Neural-network predictions (not first-principles results)

[ML-r2SCAN] Co4Cu8O9 [I4/mmm]: hydrostatic bulk modulus = 136 GPa